Please note that all values here are machine-learned estimates of the indicated method's results, not actual calculations or measurements. Some random noise has been added.

If ML-estimated HSE06 is used for the nearest-neighbour pair of a single Ga atom replacing Si and interstitial C in SiGe, ordered as zinc blende (the real alloy is random), the resulting complex binding energy (sum of the two neutral formation energies minus that of the neutral pair) is about 0.6 eV.
For Li occupying one Ge site and a single Pd interstitial in adjacent positions in the Ge lattice, ML-estimated HSE06 gives the neutral-pair binding energy (positive when the pair is more stable than its separate neutral parts) as 1.9 eV.
Note on a complex of an interstitial Cu atom and substitutional Pd at nearest-neighbour separation in germanium: pair binding strength (energy by which the neutral pair lies below its separate neutral constituents) with ML-estimated HSE06 is about 1.7 eV.
Using ML-estimated HSE06, we find that the pair binding energy for a defect pair in SiGe (F-43m) with In substituting for Ge next to interstitial Co (remark: all defects neutral) is 0.9 eV.
Going by ML-estimated HSE06, the binding energy (separated minus paired, all defects neutral) for the 1NN complex of one Cu atom in an interstitial position with the F interstitial in Ge (Fd-3m) should be 0.7 eV.
ML-estimated HSE06 puts the pairwise binding energy for an empty Ge lattice site immediately neighbouring the Fe-on-Si substitution in SiGe, ordered as zinc blende (the real alloy is random) (remark: all defects neutral) at 2.1 eV.
We report the ML-estimated HSE06 binding energy of the added interstitial for an interstitial Pd atom attached to the BeV cluster in Ge (Fd-3m) (remark: all defects neutral) as about 3.45 eV.
Within ML-estimated HSE06, the incremental interstitial binding energy for the Cu_i defect attached to the dopant-decorated vacancy Mg2V in germanium (remark: all defects neutral) comes to about 1.9 eV.
Entry for one O atom in an interstitial position next to a single Ni interstitial in germanium: ML-estimated HSE06 pair stabilization energy (energy saved by combining two neutral defects into a neutral complex) = 0.39 eV.
The ML-estimated HSE06 functional places the trapping energy (energy released when the neutral cluster binds one more neutral interstitial) for the defect in Ge made by adding an interstitial Ag atom to a vacancy whose nearest neighbours include two Be at 3.4 eV.
Evaluating the defect-pair binding energy for the nearest-neighbour configuration of Li at a site normally held by Ge and the Cr_Si substitutional defect in SiGe, ordered as zinc blende (the real alloy is random) (remark: all defects neutral) with ML-estimated HSE06 gives 1.8 eV.
